At the ML-HSE06 level, a P-on-Si substitution (PSi) in barium tetragermanate-type BaSi<sub>4</sub>O<sub>9</sub> [#150] (remark: further charges may be stable) shows an E<sub>CBM</sub> - E(0/−) of 1.2 eV.
At the ML-r2SCAN+rVV10 with HSE06 band edges level, As on Se's site in HfSe3 [P21/m] (remark: further charges may be stable) shows an E<sub>CBM</sub> - E(0/−) of 0.4 eV.
According to ML-HSE06, interstitial H in YCuO2 [R-3m] (remark: further charges may be stable) has an E<sub>CBM</sub> - E(0/−) of 1.7 eV.
At the ML-HSE06 level, a S-on-F substitution (SF) in tetragonal KHF<sub>2</sub> [#140] (remark: further charges may be stable) shows an E<sub>CBM</sub> - E(0/−) of 4.2 eV.